# Estimates from a network trained on simulations for known or invented materials (not calculations)

ML-r2SCAN gives a (110)-oriented Zr3V surface in P4/mmm a surface energy σ of 1.72 J/m2.

an ML model of a learned potential gives Si28.2Mg8.9O57.8N5 glass a volumetric mass density of 2.44 g/cc.

ML-r2SCAN predicts that Zn2Sn3Ta2O13 in P-1 has a predicted E_gap of 2.91 eV.

ML-r2SCAN+rVV10 gives Bi2HfS5 in P-1 a formation energy of -0.91 eV/atom.

ML-HSE06 gives S on F's site in NiGeF6 in R-3m (remark: further charges may be stable) a (+/0) defect level above the top of the valence band of 2.18 eV.

ML-r2SCAN+U predicts that K2SrIn2O3 in Amm2 has a formation energy of -1.69 eV/atom.

ML-r2SCAN+rVV10 gives a film of monoclinic molybdenum dioxide (10-1) on rhombohedral barium titanate (11-20) (remark: this method failed a lab check) a work of separation W_sep of 1.70 J/m2.

ML-r2SCAN predicts that a (013)-oriented Sr2ZnSiS5 surface in Pnma has a valence band maximum below the vacuum level of 5.26 eV.

ML-r2SCAN predicts that a (110)-oriented ScPt5Ge surface in Pc has a work function of 4.85 eV.

ML-r2SCAN+rVV10 with HSE06 band edges gives B on As's site in As2Se3 in P21/c (remark: further charges may be stable) an acceptor ionization energy (0/−) of 1.63 eV.

ML-HSEsol gives Cu2ZnO3 in I-4m2 (remark: without LO-TO splitting) a highest optical phonon frequency at Γ of 602 cm-1.

ML-r2SCAN and r2SCAN+rVV10 gives Cs3InAs2 in C2/c a high-frequency dielectric constant of 6.34.

ML-RPBE predicts that the (110) surface of NbRh8InGa6 in Pm-3m has a RPBE ΔE_ads(*C) of 2.46 eV.

ML-r2SCAN+rVV10 gives silicon-tellurium glass (59 at.% Si and 41 at.% Te, ρ = 2.608 g/cm³) (remark: a learned potential made the glass) an E of 60 GPa.

ML-r2SCAN+rVV10 with HSE06 band edges gives monolayer MoSSe (S side down) on PdBi2 (remark: this method failed a lab check) a Schottky barrier to the conduction band of 0.19 eV.

ML-HSE06 gives CdHgBi4S8 in Pnma a predicted E_gap of 1.82 eV.